| crystal | functional | remark | mass density [g/cm3] |
|---|---|---|---|
| amorphous Fe36Zr33P17Na14 | ML-DFT-r2SCAN | a learned potential made the glass | 5.5 |
| amorphous ZnO-Ta2O5 (molar ratio 71:29) | ML-r2SCAN+rVV10 | a learned potential made the glass | 7.0 |
| amorphous Ge36Ti30La27Y7 oxide | ML-r2SCAN+rVV10 | a learned potential made the glass | 4.9 |
| amorphous Te54Se26Ga14Ge6 | ML-r2SCAN+rVV10 | a learned potential made the glass | 5.2 |
| amorphous Si58Te34Se8 | ML-r2SCAN+rVV10 | a learned potential made the glass | 3.8 |
| amorphous W76Al15Hf9 | ML-DFT-r2SCAN | a learned potential made the glass | 15.9 |
| amorphous TiO2-HfO2-Ta2O5 (molar ratio 61.5:26.8:11.7) | ML-r2SCAN+rVV10 | a learned potential made the glass | 6.3 |
| amorphous P59Ta17Sc13Zr11 oxynitride with 13% N | ML-r2SCAN+rVV10 | a learned potential made the glass | 4.0 |
| amorphous Te77Se15Sb8 | ML-r2SCAN+rVV10 | a learned potential made the glass | 5.6 |
| amorphous Y44B24Co24Ta8 | ML-DFT-r2SCAN | a learned potential made the glass | 6.0 |
| amorphous P2O5-ZnO-In2O3 (molar ratio 61.9:30.5:7.6) | ML-r2SCAN+rVV10 | a learned potential made the glass | 3.1 |
| amorphous Te73Ga17As10 | ML-r2SCAN+rVV10 | a learned potential made the glass | 5.5 |
| amorphous ZnO-La2O3 (molar ratio 91.9:8.1) | ML-r2SCAN+rVV10 | a learned potential made the glass | 5.7 |
| amorphous ZnO-Ga2O3-SnO2 (molar ratio 55.3:25.8:18.9) | ML-r2SCAN+rVV10 | a learned potential made the glass | 5.6 |
| amorphous HfO2-SiO2-La2O3 (molar ratio 56:34.1:9.9) | ML-r2SCAN+rVV10 | a learned potential made the glass | 6.6 |
| amorphous Se49Te34S10Sb7 | ML-r2SCAN+rVV10 | a learned potential made the glass | 4.9 |
| amorphous La0.5Ba0.5O0.85N0.27 | ML-r2SCAN+rVV10 | a learned potential made the glass | 5.7 |
| amorphous La2O3-Al2O3-ZrO2 (molar ratio 62.6:24.3:13.1) | ML-r2SCAN+rVV10 | a learned potential made the glass | 5.6 |
| amorphous Al2O3-SiO2-K2O (molar ratio 55:33.3:11.7) | ML-r2SCAN+rVV10 | a learned potential made the glass | 2.7 |
| amorphous In2O3-SnO2-ZnO (34.1 mol% SnO2 and 17.8 mol% ZnO, balance In2O3) | ML-r2SCAN+rVV10 | a learned potential made the glass | 6.7 |
| amorphous Sb11Al14Ga4Se71 | ML-r2SCAN+rVV10 | a learned potential made the glass | 4.5 |
| amorphous Hf63Ta21Mo16 oxide | ML-r2SCAN+rVV10 | a learned potential made the glass | 8.2 |
| amorphous Ge44Se30Te22Ga4 | ML-r2SCAN+rVV10 | a learned potential made the glass | 5.1 |
| amorphous TiO2-Nb2O5 (molar ratio 93:7) | ML-r2SCAN+rVV10 | a learned potential made the glass | 4.1 |